Surrogate-model predictions

ML-estimated HSE06 gives the In-F pair (In_Al–Fᵢ) in theta-Al₂O₃ (space group #12) a binding energy (positive if they attract) (between neutral defects) of 0.22 eV.